Estimates from a network trained on simulations for possibly hypothetical materials (not simulated directly).

With ML-HSE, we obtain for Cu9GePt (#62) an estimated bandgap of 0.00 eV. With ML-r2SCAN+rVV10 with HSE06 band edges, we obtain for the BaMgF4(010) [Cmc21]/GeO2(110) [P42/mnm] interface a VBO (film − the substrate) of -1.78 eV. With ML-r2SCAN+rVV10, we obtain for Al2Se5 (C2/c) an estimated bandgap of 1.66 eV. Calculations on RbKZrTe3 (#12) with ML-r2SCAN+rVV10 yield a shear modulus of 9.6 GPa. With ML-r2SCAN+rVV10 with HSE06 band edges, we obtain for the Rb2S(111) [Fm-3m]/HfO2(111) [Fm-3m] interface a VBO (film − the substrate) of 3.95 eV. With ML-r2SCAN+U, we obtain for Ni5(SeO3)4I2 (#2) (at T = 300 K) a lattice contribution to thermal conductivity in the isotopically pure limit of 2.26 W/m-K. With ML-r2SCAN+rVV10, we obtain for CuAu2ScO6 (#15) an electron effective mass of 2.75 m₀. With ML-HSE, we obtain for a C dopant on an As site in Ba2GeAs2 (#14) (remark: further charges may be stable) an acceptor ionization energy (0/1-) of 0.45 eV.